{"compound": "Li3B4O6N", "space_group": "#146", "method": "ML-DFT-r2SCAN", "estimated E_gap [eV]": 7.23}
{"compound": "SmMg2Ga4 intermetallic", "space_group": "#71", "method": "ML-DFT-r2SCAN", "remark": "4f levels left out", "estimated E_gap [eV]": 0.00}
{"compound": "GaSiGe", "space_group": "#44", "method": "ML-TASK", "estimated E_gap [eV]": 0.88}
{"compound": "magnesium copper oxide Mg2CuO3", "space_group": "#44", "method": "ML-r2SCAN+rVV10", "estimated E_gap [eV]": 0.86}
{"compound": "yttrium aluminum nitride YAl3N4", "space_group": "#8", "method": "ML-r2SCAN+rVV10", "estimated E_gap [eV]": 2.86}
{"compound": "Lu3Ru2Si3", "space_group": "Cmcm", "method": "ML-DFT-r2SCAN", "estimated E_gap [eV]": 0.00}
{"compound": "Pt4AgTi4Hf3Tm", "space_group": "#1", "method": "ML-DFT-r2SCAN", "remark": "4f levels left out", "estimated E_gap [eV]": 0.00}
{"compound": "Ti5NbCu4 intermetallic", "space_group": "#123", "method": "ML-DFT-r2SCAN", "estimated E_gap [eV]": 0.00}
{"compound": "americium molybdenum nitride AmMoN3", "space_group": "#15", "method": "ML-DFT-r2SCAN", "estimated E_gap [eV]": 0.15}
{"compound": "La2RuPd", "space_group": "Amm2", "method": "ML-DFT-r2SCAN", "estimated E_gap [eV]": 0.00}
{"compound": "Ba8Zn3FeAg4", "space_group": "Pbam", "method": "ML-DFT-r2SCAN", "estimated E_gap [eV]": 0.00}
{"compound": "Mg4In2Ga3Pt3", "space_group": "C2/c", "method": "ML-DFT-r2SCAN", "estimated E_gap [eV]": 0.00}
{"compound": "Zn11AlSn", "space_group": "C2/m", "method": "ML-DFT-PBEsol", "estimated E_gap [eV]": 0.00}
{"compound": "Li3YSn4 intermetallic", "space_group": "#121", "method": "ML-DFT-r2SCAN", "estimated E_gap [eV]": 0.00}
{"compound": "barium strontium scandium arsenide BaSrSc6As6", "space_group": "#47", "method": "ML-DFT-r2SCAN", "estimated E_gap [eV]": 0.00}
{"compound": "Ag2Te2Se", "space_group": "P-1", "method": "ML-r2SCAN+rVV10", "estimated E_gap [eV]": 0.00}
{"compound": "gallium tin telluride Ga2SnTe4", "space_group": "#160", "method": "ML-r2SCAN+rVV10", "estimated E_gap [eV]": 0.00}
{"compound": "yttrium silver aluminum germanide YAgAl4Ge2", "space_group": "#166", "method": "ML-DFT-r2SCAN", "estimated E_gap [eV]": 0.00}
{"compound": "C20H13ClS", "space_group": "#2", "method": "ML-r2SCAN+rVV10", "estimated E_gap [eV]": 2.27}
{"compound": "Ni3SiS5", "space_group": "P21", "method": "ML-r2SCAN+rVV10", "estimated E_gap [eV]": 0.24}
{"compound": "sodium dysprosium sulfide NaDy3S4", "space_group": "#187", "method": "ML-DFT-r2SCAN", "remark": "4f levels left out", "estimated E_gap [eV]": 0.00}
{"compound": "V4InSiN2", "space_group": "P-6m2", "method": "ML-DFT-r2SCAN", "estimated E_gap [eV]": 0.00}
{"compound": "cobalt gold sulfide CoAuS2", "space_group": "#194", "method": "ML-r2SCAN+rVV10", "estimated E_gap [eV]": 0.56}
{"compound": "rubidium lithium titanium boride RbLi6Ti12B32", "space_group": "#47", "method": "ML-DFT-r2SCAN", "estimated E_gap [eV]": 0.00}